README: all listed values are machine-learned estimates of what the stated method would give and should not be cited as calculations or measurements. Some random noise has been added.

The ML-estimated HSE value of the pairing energy (isolated defects minus complex) for neutral pair from neutral constituents for a defect pair of W on the Sn site and a Sn monovacancy in cassiterite (stannic oxide) is about 2.6 eV.
With the ML-estimated HSE functional, the Eb (positive means attraction) for neutral defects for a bromine–carbon defect pair (Br_{O}–C_{Si}) in alpha-quartz SiO2 (P3221) works out to 2.9 eV.
For the association energy (positive if bound) for neutral pair from neutral constituents of a pair made of gold replacing silicon and interstitial chlorine in 3C-SiC (F-43m), ML-estimated HSE yields 2.04 eV.
The ML-estimated HSE value of the complex binding energy (neutral pair from neutral constituents, positive if bound) for the scandium-oxygen pair (Scᵢ–O_{Se}) in zinc selenide is 0.9 eV.
For the complex formed by a Ru-for-In substitution and an In vacancy in zinc-blende indium phosphide, ML-estimated HSE gives the binding energy (positive if they attract) (between neutral defects) as about 0.22 eV.
Using ML-estimated HSE, we find that the binding energy (positive if they attract) (between neutral defects) for the complex formed by the zinc interstitial and the nickel interstitial in zinc-blende SiC is 1.4 eV.
ML-estimated HSE puts the pairing energy for neutral defects (isolated defects minus complex) for Mo on Ce's site next to interstitial Nb in ceria (CeO2) (Fm-3m) at 1.5 eV.
For W_i–Na_i in ceria (CeO2), ML-estimated HSE gives the pair binding energy (> 0 is attractive) for neutral pair from neutral constituents as about 0.78 eV.
